compound; symmetry; functional; remark; result
melt-quenched amorphous P₅₅Sb₃₂Te₁₃; -; ML-r²SCAN+rVV10; a learned potential made the glass; mean bond length 2.538 Å
La3BS6; Cmc21; ML-DFT (r2SCAN); -; strongest infrared line 439 cm-1
C2/c GdNbO4(010) on P-3m1 PtSe2(0001); -; ML-r²SCAN+rVV10; -; shortest distance across 2.96 Å
Cu₂Zr₂GeSiP₂; P-4m2; ML-DFT (r2SCAN); -; reflectance (450 nm) 47.5 %
Pd3Si3Cu2; Pmmm; ML-DFT (r2SCAN); -; plasmonic quality −ε1/ε2 at 633 nm 0.36
Lu4O3As2; C2/m; ML-r²SCAN + SOC; -; conduction spin splitting 0.0 meV
In₂La; P6₃/mmc; ML-DFT (r2SCAN); -; resistivity times mean free path 87 ×10⁻¹⁶ Ω m²
LaZrAl4CuPt5; F-43m; ML-DFT (r2SCAN); -; reflectance (650 nm) 54.2 %
AlGaAu₂; Cm; ML-DFT (r2SCAN); -; reflectance (633 nm) 68.4 %
Pb₄PSe₃; Cmmm; ML-DFT (r2SCAN); -; elastic constant (C13) 41 GPa
Mn₄P₆ON₁₂; I-43m; ML-DFT (r2SCAN); -; Debye temperature 672 K
Ba₂CaGe₃Ru; Cmcm; ML-DFT (r2SCAN); -; daylight through a 10 nm film 33.5 %
Tl₆Sc₆Ge₃O₂₃; P1; ML-hybrid DFT (HSE06); -; net magnetic moment 0.000 μB/atom
Cu₂AlScH; C2; ML-DFT (r2SCAN); -; cohesive energy with spin-orbit coupling 3.92 eV/atom
HoUSiRh₅; Cm; ML-DFT (r2SCAN); -; lowest plasmon 14.3 eV
In₄NiTb; Cmcm; ML-DFT (r2SCAN); -; permittivity at 633 nm (ε2) 27.8